Estimates, from a fitted model

For each compound: ML-estimated bandgap [eV]; ML-estimated static dielectric constant; ML-estimated Young's modulus [GPa]; ML-estimated Debye temperature θ_D [kelvin]; ML-estimated thermal expansion coefficient [10⁻⁶/K]
Ba0.8Eu0.2B6: 1.65, 13.1, 270, 690, 5.6
Cs<sub>2</sub>Si<sub>2</sub>Hg<sub>3</sub>S<sub>8</sub>: 2.95, 11.6, 29.8, 160, 19.3
Zn<sub>0.9</sub>Mg<sub>2.1</sub>N<sub>2</sub>: 2.12, 11.4, 157, 560, 12.3
V<sub>3</sub>Ba<sub>2</sub>Se<sub>5</sub>O<sub>18</sub>: 2.38, 12.5, 64, 300, 16.4
Li<sub>2</sub>TeBiI<sub>9</sub>Au<sub>2</sub>: 1.13, 12.9, 18.9, 110, 28.0
Ga<sub>2</sub>Ca<sub>3</sub>P<sub>4</sub>: 1.64, 16.8, 89, 370, 12.3
La<sub>0.03</sub>Al<sub>1.97</sub>O<sub>3</sub>: 8.21, 10.7, 354, 940, 6.5
Cr3Bi6S10I: 0.63, 39.2, 56, 200, 13.2
As<sub>2</sub>Se<sub>2.76</sub>S<sub>0.24</sub> [P2<sub>1</sub>/c]: 1.87, 12.5, 31.4, 180, 23.4
Zn3AgBiS5: 1.65, 17.2, 62, 250, 10.2
GaSe<sub>0.6</sub>Te<sub>0.4</sub>: 1.77, 10.1, 43.8, 200, 10.5
BaRuO<sub>0.6</sub>S<sub>2.4</sub>: 0.34, 20.9, 74, 250, 14.2
Pb<sub>4</sub>Nd<sub>2</sub>O<sub>7</sub>: 2.68, 24.0, 60, 210, 14.4
Cr<sub>0.9</sub>PNi<sub>0.1</sub>S<sub>3</sub>: 1.32, 10.2, 55, 280, 12.4
C<sub>16</sub>H<sub>8</sub>S<sub>5</sub>Cl<sub>5</sub>N<sub>2</sub>: 2.41, 4.58, 14.3, 230, 28.7
Cr<sub>1.2</sub>As<sub>1.8</sub>Se<sub>4</sub>: 0.82, 18.7, 50, 210, 13.9
SrSnN2: 1.83, 21.2, 192, 430, 9.8
Te0.56Se0.44: 0.92, 26.5, 37.6, 150, 27.7
Ca<sub>2</sub>Sc<sub>0.95</sub>In<sub>0.05</sub>NbO<sub>6</sub>: 3.88, 33.3, 213, 580, 9.4
SrTi0.78Zr0.22O3 [Pm-3m]: 3.26, 236, 258, 520, 9.6
GeSeS: 2.55, 7.8, 29.6, 190, 12.2
NAs<sub>0.9</sub>Sb<sub>0.1</sub>: 2.19, 15.8, 92, 340, 13.3
Cu6NS5Cl: 1.64, 10.4, 64, 270, 15.5
VH<sub>8</sub>N<sub>4</sub>Al<sub>4</sub>: 3.50, 7.1, 97, 600, 10.4
NaHg2AsO4: 2.83, 9.8, 51, 200, 20.6
Sr<sub>2</sub>Pr<sub>3</sub>Sb<sub>3</sub>O<sub>14</sub> [R-3m]: 4.21, 18.1, 181, 440, 9.2
Na4(PtS5)3: 1.69, 10.2, 33.4, 220, 24.5
Ga<sub>2</sub>Ba<sub>3</sub>As<sub>4</sub>: 1.05, 18.1, 61, 230, 13.1
AgIn<sub>0.98</sub>Sn<sub>0.02</sub>O<sub>2</sub>: 2.76, 9.3, 91, 290, 6.9
DySBO<sub>2</sub>: 3.97, 9.7, 71, 290, 8.0
GaKS<sub>2</sub>: 3.65, 8.5, 37.4, 250, 19.8
Br2.94Cl0.06La: 5.36, 10.5, 35.3, 180, 24.9